Surrogate-model predictions

[surrogate HSE06] C [Fd-3m], interstitial Na next to interstitial vanadium (V, which isn't a vacancy): binding energy (Na_i^+1 + vanadium_i^0 → (Na_i–vanadium_i)^+1, energy released on pairing) = 1.16 eV